Surrogate-model predictions (not simulated directly).

Compound, Space group, System, Theory, Remark, Result
"non-crystalline Ni–Hf–Si (73 at.% Ni, 20 at.% Hf and 7 at.% Si)", -, -, ML-DFT-r2SCAN, a learned potential made the glass; the modulus is about 15% above a fully relaxed glass's, E 125 GPa
orthorhombic AgAl2CdLiS5, C222, -, ML-DFT-HSE06, -, predicted bandgap 3.22 eV
amorphous Sn54Ga31In15 oxide, -, -, ML-DFT-r2SCAN, a learned potential made the glass, static relative permittivity εr 14.1
VN(100)/GeAsSe(001), -, -, ML-r²SCAN+rVV10, this method failed a lab check, work of separation 0.58 J/m^2
monoclinic Cd2S4Si, P21, temperature: 300, ML-DFT-r2SCAN, -, "isotopically pure average lattice thermal conductivity at room temperature (r2SCAN, BTE) 2.46 W/m-K"
orthorhombic Ag2GeO3, P212121, point defect Cl_{O}, ML-DFT-HSE06, further charges may be stable, (+1/0) level relative to the valence band maximum 1.22 eV
Pt2Ga, I4/mmm, -, ML-DFT-r2SCAN, -, orientation-averaged linear expansion coefficient α(300 K) 10.6 ppm/°C
a-SiO2/a-HfO2 heterostructure with a ternary oxide interlayer of 75 cation% Li and 25 cation% Al, -, -, ML-DFT-r2SCAN, a learned potential made the glass; this method failed a lab check; the HfO2 is largely crystalline, Vt shift -0.674 V
Pmmn Ag3Sn(001) on Pnma CaSc2O4(001), -, -, ML-r²SCAN+rVV10 with HSE06 band edges, this method failed a lab check, electron injection barrier 1.97 eV
"Si1−xGex (x = 0.5)/Si1−xGex (x = 0.5625), (110) orientation, at the in-plane lattice constant of Si0.25Ge0.75", -, -, ML-HSE06 with spin–orbit coupling, this method failed a lab check, band offset VBM(Si0.5Ge0.5) − VBM(Si0.4375Ge0.5625) -0.04 eV
monoclinic SSb2Ti2, Cc, (010) surface plane, ML-r²SCAN+rVV10, -, surface energy σ 0.93 J/m^2
single-layer HfSe2 on a RhTe2 electrode, -, -, ML-r²SCAN+rVV10, -, work per unit area to rigidly separate the interface 0.28 J/m^2